Machine-learning estimates, not calculations

{"formula": "Rh(111)/SmRh(111) junction", "xc": "ML-r2SCAN+rVV10", "separation work [J/m^2]": 3.84}
{"formula": "Ca(001)/rock salt-type KBr(110) interface", "xc": "ML-r2SCAN+rVV10", "remark": "this method failed a lab check: a work of adhesion's change between two substrates", "ideal work of separation (W_sep) [J/m^2]": 0.37}
{"formula": "AgInTe₂(110)/ScNiBi(110) junction", "xc": "ML-r2SCAN+rVV10", "separation work [J/m^2]": 1.6}
{"formula": "Pm-3m TmMg(110) on P63/mmc LaSeF(10-10)", "xc": "ML-r2SCAN+rVV10", "remark": "this method failed a lab check: work of separation", "separation work [J/m^2]": 1.58}
{"formula": "K₂SiF₆(111)/rhombohedral Ga₂O₃(0001) junction", "xc": "ML-r2SCAN+rVV10", "separation work [J/m^2]": 0.63}
{"formula": "ZnO(0001)B/YOF(0001) junction", "xc": "ML-r2SCAN+rVV10", "separation work [J/m^2]": 0.97}
{"formula": "Sb(0001)/orthorhombic perovskite-type LaInO₃(100) interface", "xc": "ML-r2SCAN+rVV10", "remark": "this method failed a lab check: a work of adhesion's change between two substrates", "ideal work of separation (W_sep) [J/m^2]": 0.53}
{"formula": "Im-3m Mo(110) on F-43m SiGe(110)", "xc": "ML-r2SCAN+rVV10", "remark": "this method failed a lab check: work of separation", "separation work [J/m^2]": 3.7}